# Learned estimates of DFT results for possibly hypothetical materials (not simulated directly)

ML-r²SCAN run on amorphous Co78Pb19Hf3 (remark: a learned potential made the glass; the modulus is about 15% above a fully relaxed glass's) finished: Young's modulus = 87 GPa
ML-r²SCAN run on tetragonal Au₆Mn₂Ni (P4₂/mnm, No. 136) finished: formation energy = -0.17 eV per atom
ML-RPBE run on rhombohedral Au₂Cu₃ (R-3m, No. 166), (10-11) facet finished: adsorption energy of H by RPBE = 0.12 eV
ML-HSE06+SOC run on GaAs0.8125P0.1875/In0.6875Ga0.3125P on GaAs0.9375Sb0.0625(001) (remark: this method failed a lab check) finished: hole barrier from the first layer into the second = 0.38 eV
ML-r²SCAN run on amorphous SiO2/HfO2 with an oxide layer of 75% Dy and 25% Po (remark: a learned potential made the glass; this method failed a lab check; the HfO2 is largely crystalline) finished: threshold shift = -0.684 V
an ML model of a dielectric-dependent hybrid+SOC run on LaScO3/PbZr0.75Hf0.25O3 on LaInO3(001) (remark: this method failed a lab check) finished: hole barrier from the first layer into the second = -0.76 eV
ML-r2SCAN+rVV10 run on Lu2BeS4 (Fd-3m) finished: electron effective mass = 0.33 electron masses
ML-r²SCAN run on hexagonal CdHf₅Sb₃ (P6₃/mcm, No. 193), (10-10) facet finished: surface energy = 1.11 J/m²